Estimates for ideal, clean interfaces

{"formula": "R-3c NaNO3(0001) on R-3 CaPdF6(01-12)", "xc": "ML-r²SCAN+rVV10", "work per unit area to separate the interface into two free surfaces [J/m^2]": 0.5}
{"formula": "C2/m TaTe2(20-1) on P-6m2 ZrTe(10-11)", "xc": "ML-r²SCAN+rVV10", "work per unit area to separate the interface into two free surfaces [J/m^2]": 1.3}
{"formula": "MgO(100) (Fm-3m) with a Zr3AlN(001) (Cmcm) overlayer", "xc": "ML-r²SCAN+rVV10", "remark": "this method failed a lab check: work of separation", "work per unit area to separate the interface into two free surfaces [J/m^2]": 0.8}
{"formula": "Li3NbO4(100) (I-43m) with a ZrSi(010) (Cmcm) overlayer", "xc": "ML-r²SCAN+rVV10", "remark": "this method failed a lab check: work of separation", "work per unit area to separate the interface into two free surfaces [J/m^2]": 0.6}
{"formula": "NaBr(100) (Fm-3m) with a Cu3Al(021) (Pmmn) overlayer", "xc": "ML-r²SCAN+rVV10", "remark": "this method failed a lab check: work of separation", "work per unit area to separate the interface into two free surfaces [J/m^2]": 0.5}
{"formula": "P21/m MoTe2(001) on P-3m1 PtTe2(0001)", "xc": "ML-r²SCAN+rVV10", "work per unit area to separate the interface into two free surfaces [J/m^2]": 0.3}
{"formula": "TaAs(101) (I41md) with a Ta4N5(100) (I4/m) overlayer", "xc": "ML-r²SCAN+rVV10", "work per unit area to separate the interface into two free surfaces [J/m^2]": 2.4}
{"formula": "MnIr(101) (P4/mmm) with a PtCoO2(01-12) (R-3m) overlayer", "xc": "ML-r²SCAN+rVV10", "work per unit area to separate the interface into two free surfaces [J/m^2]": 2.9}
{"formula": "Al(111) (Fm-3m) with an YGe3(010) (Cmcm) overlayer", "xc": "ML-r²SCAN+rVV10", "work per unit area to separate the interface into two free surfaces [J/m^2]": 1.9}
{"formula": "OsP2(001) (Pnnm) with a Bi(0001) (R-3m) overlayer", "xc": "ML-r²SCAN+rVV10", "remark": "this method failed a lab check: work of separation", "work per unit area to separate the interface into two free surfaces [J/m^2]": 1.1}
{"formula": "Fm-3m VH2(111) on P63/mmc Sm(0001)", "xc": "ML-r²SCAN+rVV10", "work per unit area to separate the interface into two free surfaces [J/m^2]": 2.3}
{"formula": "Ir(001)–TiSi(110) interface", "xc": "ML-r²SCAN+rVV10", "remark": "this method has passed no lab check, and failed one on pairs that react", "reversible work per unit area to separate the interface into two free surfaces [J/m^2]": 4.8}